Machine-learning estimates for possibly hypothetical materials.

At the ML-r2SCAN level, Sb2Po2S [R-3m] shows a universal anisotropy index (5G_V/GR + KV/KR − 6) of 2.00.

At the ML-r2SCAN+rVV10 level, Rb₈In₂O₇ [P2₁/c, monoclinic] shows an electron DOS mass mde of 0.41 m_e.

At the ML-r2SCAN level, Ti₄PdZnGa₁₀ [P4/mmm, tetragonal] shows a mean atomic volume of 15.3 Å³ per atom.

At the ML-HSE06 level, CH₃O₃ [P2₁/c, monoclinic] shows an estimated SOC-corrected band gap of 5.54 eV.